Within ML-r2SCAN with HSE06 band edges, ZrH on ZnS(001) (remark: this method failed a lab check) is found to have a Schottky barrier to the conduction band of 0.99 eV.
V3Ge on BAs(001) was studied in ML-r2SCAN with HSE06 band edges (remark: this method failed a lab check), where its Schottky barrier to the conduction band equals 1.16 eV.